A fitted model's guesses for materials that may not exist (not first-principles results)

ML-r2SCAN+D4 run on Y8C3NSe3 [R-3m] finished: predicted bandgap energy = 0.00 eV
ML-r2SCAN run on ReCoNi12Zn2 [P4/mmm] finished: predicted bandgap energy = 0.00 eV
ML-r2SCAN run on RuRhIn2 [Fm-3m] finished: predicted bandgap energy = 0.00 eV
ML-r2SCAN+rVV10 run on Ca3La9TlSe2S12 [Cm] finished: predicted bandgap energy = 0.00 eV
ML-r2SCAN run on LaZnZr6 [P4/mmm] finished: predicted bandgap energy = 0.00 eV
ML-r2SCAN+rVV10 run on Ti2AuGa [R3m] finished: predicted bandgap energy = 0.00 eV
ML-r2SCAN run on Yb8SiGe7Sb4Te4 [P4/nmm] finished: predicted bandgap energy = 0.00 eV
ML-r2SCAN run on Ag9S8 [Fm-3m] finished: predicted bandgap energy = 0.00 eV
ML-r2SCAN run on Ca5Pd2As [I4/mcm] finished: predicted bandgap energy = 0.00 eV
ML-r2SCAN run on RaNb2O6 [Pbam] finished: predicted bandgap energy = 3.05 eV
ML-r2SCAN run on Zr3MoC4 [Immm] finished: predicted bandgap energy = 0.00 eV
ML-TASK run on K3Rb3Np2Mo4O20 [R3m] finished: predicted bandgap energy = 1.35 eV